Surrogate-model predictions

Formula	Case	Method	Remark	Result
bixbyite In2O3	nearest-neighbor pair of Sc replacing an In atom and an Al_In substitution	surrogate HSE06	-	neutral binding energy -0.02 eV
Al2O3	Mo_int(+4), θ-phase	estimated r2SCAN	-	activation energy for migration 1.67 eV
polar orthorhombic HfO2	P substituting for O as a nearest neighbour of In on the Hf sublattice	ML-HSE06	shallow levels aren't counted	transition level below conduction band (0/-2) 3.26 eV
3C-SiC	nearest-neighbour pair of Ca on the C sublattice and substitutional B on the C site	estimated HSE06	-	binding energy (positive if they attract) (between neutral defects) 1.53 eV
monoclinic ZrO2	nearest-neighbor pair of a K_i interstitial and interstitial carbon	ML-estimated HSE06	-	pair binding energy for a Fermi level at the conduction band's bottom 0.68 eV